Estimates, from a fitted model

For each compound: ML-estimated energy gap [eV]; ML-estimated volume per atom [Å³]; ML-estimated thermal conductivity κ [W m⁻¹ K⁻¹]; ML-estimated linear thermal expansion coefficient [10⁻⁶/K]; ML-estimated heat of formation [eV/atom]
Sr0.6Ca0.4Zn3Si4O12, 5.77, 11.86, 2.27, 7.9, -2.83
Nd8Sb2S15, 2.08, 23.4, 0.84, 14.0, -1.94
Te0.92O0.08, 0.50, 32.1, 1.12, 25.3, -0.10
CsTi3Si2As3.24P2.76O25, 3.37, 13.67, 2.48, 6.8, -2.47
La0.97Dy0.03O2, 4.46, 15.31, 3.79, 12.8, -3.31
Cd8 F1 Fe5 O15, 2.36, 12.10, 3.76, 10.2, -1.52
Te0.2S0.8, 2.00, 25.9, 1.54, 26.4, -0.01
GaAs0.57Sb0.43, 0.78, 25.0, 12.2, 6.4, -0.31
MgSnAs2, 1.11, 27.1, 5.6, 4.8, -0.37
Br2 H5 N1, 4.77, 13.89, 1.23, 34.4, -0.55
Rb3VMo3H4O15, 3.18, 14.89, 1.10, 27.6, -1.92
V2Fe3Pb3Cl3O11, 1.82, 15.80, 1.69, 10.3, -1.75
Cd3 Se1 Te2 (space group Immm, no. 71), 1.36, 29.8, 1.35, 8.8, -0.55
NaFe(SO3)2, 3.30, 12.80, 2.19, 16.4, -1.65
Br1 I1 N2 Sr4, 2.36, 25.7, 1.61, 17.5, -1.45
Fe2 H1 N3 Sr2 (space group C2/c, no. 15), 0.87, 14.43, 5.1, 13.2, -0.68
I9 K2 Pt1 Tb1, 1.56, 40.9, 0.418, 35.0, -1.09
S0.42Bi2Se2.58, 0.37, 28.0, 0.91, 15.4, -0.30
Zn0.25Mg0.75Ga2O4, 5.09, 10.28, 8.7, 7.6, -2.45
Yb3Si2IO8, 3.74, 13.83, 3.57, 8.1, -3.31
Ba1 P1 Se4 Tl1, 2.21, 30.1, 0.58, 18.8, -0.93
Cs2DyCu3S4, 2.20, 23.4, 0.75, 19.3, -1.22
Dy1 O2 Tl1 (space group Fm-3m, no. 225), 2.58, 16.99, 1.76, 13.0, -2.60
Mg1 O7 Pr3 Sm1, 4.67, 13.95, 1.78, 11.0, -3.61
Cu1 S2 Ti1, 0.79, 16.73, 1.38, 13.4, -1.11
GeBi3SbS7, 1.16, 24.4, 0.66, 13.6, -0.34
Ba1 Hf1 O8 V2, 3.00, 15.88, 2.85, 5.1, -2.98
NaBr0.1Cl0.9, 7.91, 23.0, 3.39, 40.5, -2.10
Xe0.85As0.15, 3.80, 50.5, 1.13, 41.4, -0.10
Bi0.97V0.03CoO3, 1.80, 12.98, 2.89, 8.7, -1.29
Sr2Ni0.31Zn0.69TeO6, 3.96, 12.59, 1.90, 11.8, -2.30
Hf1 P2 S7, 2.42, 24.8, 2.05, 14.6, -0.75